Provenance: each value below was estimated by a machine-learned model emulating the named method, and none was calculated or measured. Some random noise has been added.

For a layer of Cu(111) on a substrate of B-ended aluminium diboride-type TaB2(0001) with Cr at 10.8 atoms per nm² sandwiched between them (remark: not checked against measurements), the work of separation expected from ML-estimated r2SCAN is 3.3 J/m².
According to ML-estimated r2SCAN, the work of separation for Au(001)/zircon-type HfSiO4(100) with B at a dose of 8.9e14 cm^-2 between film and substrate (remark: not checked against measurements) equals 0.76 J/m2.
In ML-estimated r2SCAN, the interfacial work of separation associated with the W(110)/rock salt-type ZrC(110) boundary decorated with 8.0 atoms of F per square nanometre (remark: not checked against measurements) is about 0.38 J/m2.
If ML-estimated r2SCAN is used for the In(101)/anti-anatase-type Mo2N(100) interface after the addition of an amount of B equivalent to 0.86 ML (remark: not checked against measurements), the resulting separation energy per unit area (after relaxation, impurity kept on the side that minimizes the energy) is about 0.9 J/m2.
Method: ML-estimated r2SCAN+rVV10; property: work of separation (relaxed separated slabs minus the joined interface, per unit area, with the impurity on its preferred side); structure: an overlayer of Zr(0001) on Hf-ended HfB2(0001) (aluminium diboride structure) with a sheet density of 3.4e14 H atoms per cm² at the buried interface (remark: this method has passed no lab check, and failed one on pairs that react); value: about 3.6 J/m2.
With the ML-estimated r2SCAN+rVV10 functional, the interfacial work of separation (both surfaces relaxed, impurity retained by the one that binds it more strongly) for an overlayer of Sn(100) on B-ended ZrB2(0001) (aluminium diboride structure) with 1.2e15 C atoms per square centimetre at the buried interface (remark: this method has passed no lab check, and failed one on pairs that react) works out to 1.1 J/m².
Using ML-estimated r2SCAN+rVV10, we find that the work of separation for Al(111) bonded to MgB-ended MgB2(10-14) (aluminium diboride structure) with N at a coverage of 0.62 ML in between (remark: this method has passed no lab check, and failed one on pairs that react) is about 2.5 J/m².
ML-estimated r2SCAN puts the film-substrate work of separation (including relaxation, with the impurity remaining on the surface where it is more stable) for Ir(001) bonded to Pd2Si(10-11) (Fe2P structure) with Zr at a dose of 3.9e14 cm^-2 in between (remark: not checked against measurements) at 3.1 J/m2.
The table lists the ML-estimated r2SCAN work of separation (relaxed, with the impurity staying on whichever surface gives the lower energy) for W(110) on TiC(001) (rock salt structure) with C at 13.1 atoms per nm² trapped beneath the film (remark: not checked against measurements) as 2.3 J/m2.
With the ML-estimated r2SCAN functional, the impurity-modified work of separation for Ta(110) on Ta2O5(100) (B-type pentoxide structure) with N at 8.7 atoms per nm² between them (remark: not checked against measurements) works out to 1.56 J/m2.
Density functional theory with ML-estimated r2SCAN+rVV10 puts the work of separation after relaxation for a film of Ru(0001) on Ga-ended Ti2GaC(0001) (211 MAX structure) with 8.8e14 H atoms per square centimetre at the interface (remark: this method has passed no lab check, and failed one on pairs that react) at 3.01 J/m².
For the interface between Au(111) and YVO4(100) (zircon structure) containing an amount of Cl equivalent to 0.33 ML (remark: not checked against measurements), the relaxed work of adhesion at the ML-estimated r2SCAN level of theory is 0.1 J/m².
With exchange and correlation described by ML-estimated r2SCAN, the relaxed work of adhesion for Co2Si-type Ni2Si(210) covered first with 10.5 atoms of H per square nanometre and then with CuZn(110) (remark: not checked against measurements) is 1.3 J/m².
Q: What is the ML-estimated r2SCAN impurity-modified work of separation for an interface holding 1.4e15 F atoms per square centimetre between Ce(001) and TaSi2(10-11) (C40 structure) (remark: not checked against measurements)? A: 1.5 J/m2.
